Machine-learned estimates follow: all values approximate what the named method would give, and none is a calculation or measurement. Some random noise has been added.

For CuAu(101) deposited over 8.7e14 F atoms per square centimetre on TaSi2(11-21) (C40 structure) (remark: this method has passed no lab check, and failed one on pairs that react), the work of separation after relaxation expected from ML-predicted r2SCAN+rVV10 is 0.49 J/m2.
For reference, the ML-predicted r2SCAN+rVV10 relaxed work of separation (cost per unit area of detaching the film, with the impurity on the more favourable face) for a film of Os(0001) on B-type pentoxide-type Nb2O5(110) with 10.9 atoms of H per square nanometre at the interface (remark: this method failed a lab check: a work of adhesion's change between two substrates) is about 1.3 J/m².
Question: For Sb(0001)/Al2O3(100) (β-gallia structure) with a sheet density of 9.2e14 S atoms per cm² between film and substrate (remark: not checked against measurements), what is the work of separation (relaxed, with the impurity staying on whichever surface gives the lower energy) in ML-predicted r2SCAN? Answer: 0.1 J/m².
The value we adopt for the ML-predicted r2SCAN+rVV10 relaxed separation work of Ni(001) on LiTaO3(11-20) (lithium niobate structure) with O at 0.43 monolayer coverage where the two meet (remark: this method failed a lab check: a work of adhesion's change between two substrates) is 1.32 J/m2.
ML-predicted r2SCAN predicts the relaxed film-substrate work of separation for rutile-type SnO2(101) coated with Cu(111), with H at 13.5 atoms per nm² at the boundary (remark: not checked against measurements) to be 1.2 J/m².
In ML-predicted r2SCAN+rVV10, the film-substrate work of separation (including relaxation, with the impurity remaining on the surface where it is more stable) associated with an interface holding 7.2 atoms of Mg per square nanometre between Ca(111) and ScB2(10-11) (aluminium diboride structure) (remark: this method has passed no lab check, and failed one on pairs that react) is 1.4 J/m2.
In the case of Bi(0001) on La2O3(0001) (A-type sesquioxide structure) with Ti at 6.7 atoms per nm² between them (remark: not checked against measurements), the separation energy per unit area (after relaxation, impurity kept on the side that minimizes the energy) from ML-predicted r2SCAN is 0.90 J/m².
When the Cu(001)/sinoite-type Si2N2O(010) junction incorporating H at a coverage of 1/3 ML (remark: not checked against measurements) is treated with ML-predicted r2SCAN, the interfacial work of separation is 0.8 J/m².
[ML-predicted r2SCAN] The work of separation (relaxed separated slabs minus the joined interface, per unit area, with the impurity on its preferred side) for a layer of Ir(001) on a substrate of RuO2(110) (rutile structure) with a sheet density of 8.9e14 H atoms per cm² sandwiched between them (remark: not checked against measurements) is 1.1 J/m².
The value we adopt for the ML-predicted r2SCAN work of separation after relaxation of the interface between Bi(0001) and zircon-type ZrSiO4(101) containing Al at an areal density of 9.5 nm^-2 (remark: not checked against measurements) is about 0.8 J/m2.
If ML-predicted r2SCAN+rVV10 is used for an overlayer of CuPd(110) on bixbyite-type In2O3(110) with a sheet density of 1.1e15 B atoms per cm² at the buried interface (remark: this method failed a lab check: a work of adhesion's change between two substrates), the resulting work of separation (relaxed, with the impurity staying on whichever surface gives the lower energy) is 2.68 J/m².
The predicted work of separation after relaxation for Cu(111) deposited over Mn at an areal density of 12.0 nm^-2 on Al-ended Nb2AlC(0001) (211 MAX structure) (remark: this method has passed no lab check, and failed one on pairs that react), using ML-predicted r2SCAN+rVV10, is about 3.6 J/m2.
Method: ML-predicted r2SCAN+rVV10; property: work of adhesion (energy per area to part the interface into relaxed surfaces, leaving the impurity where the energy is lower); structure: In(101) on B-ended VB2(0001) (aluminium diboride structure) with 4.3 atoms of H per square nanometre where the two meet (remark: this method has passed no lab check, and failed one on pairs that react); value: 1.1 J/m².
If you need the work of separation for Co(0001) on TiO2(101) (rutile structure) with Zr at a coverage of 1/2 ML where the two meet (remark: this method failed a lab check: a work of adhesion's change between two substrates), ML-predicted r2SCAN+rVV10 gives about 2.4 J/m².
Note on the AgMg(110)/Si-ended 312 MAX-type Ti3SiC2(0001) boundary decorated with 13.4 atoms/nm² of H (remark: not checked against measurements): work of separation (relaxed separated slabs minus the joined interface, per unit area, with the impurity on its preferred side) with ML-predicted r2SCAN is 0.3 J/m².
At the ML-predicted r2SCAN+rVV10 level, the relaxed work of adhesion for TiN(001) on Al2O3(0001) (corundum structure) with 4.1 H atoms per square nanometre trapped beneath the film (remark: this method failed a lab check: a work of adhesion's change between two substrates) is 0.53 J/m2.
Evaluating the relaxed separation work (lower of the values for leaving the impurity on the film or on the substrate) for In(101)/ZrC(001) (rock salt structure) with Cl at 1.25 monolayer coverage between film and substrate (remark: not checked against measurements) with ML-predicted r2SCAN gives about 0.6 J/m2.
